# Values estimated by a neural network for real and hypothetical materials (not first-principles results)

BeCdTe₂ (space group I4̄2d) was studied in ML-r2SCAN, where its static k value equals 10.

Within ML-r2SCAN, Sc₂Li₂RbCsF₁₀ (space group P4/mmm) is found to have a static k value of 8.